{"compound": "junction between β-Al0.75In0.25GaO3 and β-Al1.5In0.25Ga0.25O3 (substrate: β-Al1.5In0.25Ga0.25O3(001))", "method": "an ML model of a dielectric-dependent hybrid with spin–orbit coupling", "remark": "this method failed a lab check", "electron barrier from the first layer into the second [eV]": 0.5}
{"compound": "LaLu0.75Y0.25O3/BaSn0.5Ge0.5O3 on LaGaO3(001)", "method": "an ML model of a dielectric-dependent hybrid with spin–orbit coupling", "remark": "this method failed a lab check", "electron barrier from the first layer into the second [eV]": -4.0}
{"compound": "junction between AgNbO3 and BiLuO3 (substrate: SrTiO3(001))", "method": "an ML model of a dielectric-dependent hybrid with spin–orbit coupling", "remark": "this method failed a lab check", "electron barrier from the first layer into the second [eV]": 1.7}
{"compound": "junction between SrHf0.5Ti0.5O3 and AgNb0.75Sb0.25O3 (substrate: Sr0.5Pb0.5TiO3(001))", "method": "an ML model of a dielectric-dependent hybrid with spin–orbit coupling", "remark": "this method failed a lab check", "electron barrier from the first layer into the second [eV]": -1.5}
{"compound": "junction between La0.5Bi0.5Al0.25Sc0.75O3 and La0.5Y0.5Al0.25Sc0.75O3 (substrate: Ca0.5Pb0.5Zr0.5Ge0.5O3(001))", "method": "an ML model of a dielectric-dependent hybrid with spin–orbit coupling", "remark": "this method failed a lab check", "electron barrier from the first layer into the second [eV]": 1.9}
{"compound": "NaTaO3/K0.5Ag0.5SbO3 on KTaO3(001)", "method": "an ML model of a dielectric-dependent hybrid with spin–orbit coupling", "remark": "this method failed a lab check", "electron barrier from the first layer into the second [eV]": -2.4}
{"compound": "SrZr0.25Sn0.75O3/NaTa0.5Sb0.5O3 on SrTiO3(001)", "method": "an ML model of a dielectric-dependent hybrid with spin–orbit coupling", "remark": "this method failed a lab check", "electron barrier from the first layer into the second [eV]": -0.5}
{"compound": "junction between CaTiO3 and K0.5Ag0.5Ta0.5Sb0.5O3 (substrate: SrSn0.5Ti0.5O3(001))", "method": "an ML model of a dielectric-dependent hybrid with spin–orbit coupling", "remark": "this method failed a lab check", "electron barrier from the first layer into the second [eV]": 0.7}
{"compound": "junction between β-AlGaO3 and β-(In0.125Ga0.875)2O3 (substrate: β-Al0.5Ga1.5O3(001))", "method": "an ML model of a dielectric-dependent hybrid with spin–orbit coupling", "remark": "this method failed a lab check", "electron barrier from the first layer into the second [eV]": -1.1}
{"compound": "junction between BiGaO3 and Sr0.5Pb0.5SnO3 (substrate: Y0.5Bi0.5Sc0.75Lu0.25O3(001))", "method": "an ML model of a dielectric-dependent hybrid with spin–orbit coupling", "remark": "this method failed a lab check", "electron barrier from the first layer into the second [eV]": -0.1}
{"compound": "junction between β-(In0.25Ga0.75)2O3 and β-Al1.25In0.5Ga0.25O3 (substrate: β-AlGaO3(−201))", "method": "an ML model of a dielectric-dependent hybrid with spin–orbit coupling", "remark": "this method failed a lab check", "electron barrier from the first layer into the second [eV]": 0.8}
{"compound": "β-In0.5Ga1.5O3/β-Al1.25Ga0.75O3 on β-Ga2O3(−201)", "method": "an ML model of a dielectric-dependent hybrid with spin–orbit coupling", "remark": "this method failed a lab check", "electron barrier from the first layer into the second [eV]": 1.2}
{"compound": "junction between NaSbO3 and NaTa0.75Nb0.25O3 (substrate: PrScO3(001))", "method": "an ML model of a dielectric-dependent hybrid with spin–orbit coupling", "remark": "this method failed a lab check", "electron barrier from the first layer into the second [eV]": 1.3}
{"compound": "junction between AgNbO3 and AgTaO3 (substrate: SrTiO3(001))", "method": "an ML model of a dielectric-dependent hybrid with spin–orbit coupling", "remark": "this method failed a lab check", "electron barrier from the first layer into the second [eV]": 0.8}
{"compound": "β-Al0.5In0.25Ga1.25O3/β-Al0.75Ga1.25O3 on β-In0.5Ga1.5O3(010)", "method": "an ML model of a dielectric-dependent hybrid with spin–orbit coupling", "remark": "this method failed a lab check", "electron barrier from the first layer into the second [eV]": 0.4}
{"compound": "junction between SrHf0.5Sn0.5O3 and LaScO3 (substrate: NaNbO3(001))", "method": "an ML model of a dielectric-dependent hybrid with spin–orbit coupling", "remark": "this method failed a lab check", "electron barrier from the first layer into the second [eV]": 0.0}